Rough figures, taken from calculations and perturbed at random

- hexagonal La2O3 (P-3m1), Al on La's site next to Si on La's site: approximate hybrid DFT (HSE06) E_bind (Al_La^{•} + Si_La^{•} ⇌ (Al_La-Si_La)^{••}, positive = bound) 0.02 eV
- ferroelectric orthorhombic HfO2, O vacancy next to Si replacing Hf (V_O–Si_Hf): approximate hybrid DFT (HSE06) E_bind (Si_Hf^{×} + V_O^{•} ⇌ (Si_Hf-V_O)^{•}, positive = bound) 1.35 eV
- 4H-SiC (P63mc), As on Si's site next to a vacancy of Si: approximate hybrid DFT (HSE06) (remark: As_Si–v_Si can rearrange into a lower defect; v_Si can rearrange into a lower defect) E_bind (As_Si^{•} + V_Si′′ ⇌ (As_Si-V_Si)′, positive = bound) 1.33 eV
- ZnGaInO4 (P2/m), F in an interstitial position next to Sn replacing Ga (F_i–Sn_Ga), an ordered alloy: approximate hybrid DFT (HSE06) (remark: F_i can rearrange into a lower defect) E_bind (neutral pair from neutral constituents, positive = bound) 2.28 eV
- β-Si3N4 (P63/m), Ge on Si's site next to Hf on Si's site: approximate hybrid DFT (HSE06) E_bind (Ge_Si′′ + Hf_Si^{×} ⇌ (Ge_Si-Hf_Si)′′, positive = bound) 0.7 eV
- cubic In2O3, Mg replacing In next to Al replacing In (Mg_In–Al_In): approximate hybrid DFT (HSE06) (remark: the host may rearrange around Al_In–Mg_In(+1)) E_bind (Al_In^{•} + Mg_In^{×} ⇌ (Al_In-Mg_In)^{•}, positive = bound) 0.25 eV
- zinc-blende ZnS (F-43m), Cl replacing S next to Ag replacing Zn (Cl_S–Ag_Zn): approximate hybrid DFT (HSE06) E_bind (neutral pair from neutral constituents, positive = bound) 3.24 eV
- zinc-blende SiGe (F-43m), P on Si's site next to a vacancy of Si, an ordered alloy: approximate hybrid DFT (HSE06) (remark: P_Si–v_Si can rearrange into a lower defect; P_Si(+1) can rearrange into a lower defect) E_bind (neutral pair from neutral constituents, positive = bound) 1.12 eV
- wurtzite BeO (P63mc), O vacancy next to a Be vacancy (V_O–V_Be): approximate hybrid DFT (HSE06) E_bind (neutral pair from neutral constituents, positive = bound) 7.49 eV
- sapphire (Al2O3), Al vacancy next to Ge replacing Al (V_Al–Ge_Al): approximate hybrid DFT (HSE06) (remark: Ge_Al–v_Al can rearrange into a lower defect; v_Al can rearrange into a lower defect) E_bind (neutral pair from neutral constituents, positive = bound) 5.64 eV
- β-Ga2O3 (C2/m), Li on Ga's site next to Zn on Ga's site: approximate hybrid DFT (HSE06) E_bind (Li_Ga′′ + Zn_Ga′ ⇌ (Li_Ga-Zn_Ga)′′′, positive = bound) -1.21 eV
- alpha-Ge, Sb on a lattice site next to Al on a lattice site (Sb_Ge–Al_Ge): approximate hybrid DFT (HSE06) E_bind (Al_Ge′ + Sb_Ge^{•} ⇌ (Al_Ge-Sb_Ge)^{×}, positive = bound) 0.87 eV
- 2H-MoS2 (P63/mmc), Re on Mo's site next to a vacancy of S: approximate hybrid DFT (HSE06) (remark: the donor level of Re_Mo is probably too deep) E_bind (Re_Mo^{×} + V_S′ ⇌ (Re_Mo-V_S)′, positive = bound) 0.99 eV
- diamond cubic Si (Fd-3m), Na in an interstitial position next to Zn on a lattice site (Na_i–Zn_Si): approximate hybrid DFT (HSE06) E_bind (Fermi level in the middle of the gap, positive = bound) 1.15 eV
- wurtzite ZnO (P63mc), Li on Zn's site next to interstitial H: approximate hybrid DFT (HSE06) (remark: Li_Zn probably holds its hole too weakly here) E_bind (Fermi level at the conduction band minimum, positive = bound) 1.2 eV
- wurtzite AlN, Sc replacing Al next to Hf replacing Al (Sc_Al–Hf_Al): approximate hybrid DFT (HSE06) E_bind (Hf_Al^{•} + Sc_Al^{×} ⇌ (Hf_Al-Sc_Al)^{•}, positive = bound) 0.39 eV